Neural-network predictions (not simulated directly):

Ca4Tb6Al3Tl3Ag [Pmm2] | ML-r²SCAN | elastic stiffness C44 32.4 GPa
Mg2Rb3Br3Cl4 [Immm] | ML-r²SCAN+rVV10 shifted to the HSE06 gap | direct-transition absorption coefficient α(589 nm) 0.0 per μm
WFeGdO6 [Pc] | ML-r²SCAN+U shifted to the HSE06 gap | maximum theoretical PV efficiency for a 0.5-micrometer-thick absorber (direct absorption only) 0.8 %
MgPt2Ta [Pmmn] | ML-r²SCAN | imaginary dielectric function ε_2 (interband only) at 1 eV 27.6
Mg6Zn5Hg9Te20 [Pmm2], at 300 K | ML-r²SCAN+rVV10 | median mean free path of heat-carrying phonons 15.0 nm
VNb2Si [P4/mmm] | ML-r²SCAN | ρλ along the worst axis 14.4 ×10⁻¹⁶ Ω m²
AgLa4Te2S [P2/m] | ML-r²SCAN+rVV10 | electrical resistivity times electron MFP 28.3 ×10⁻¹⁶ Ω m²
MgSmSbO [P4/nmm] | ML-r²SCAN | m_h* (∥ c) 2.31 m_e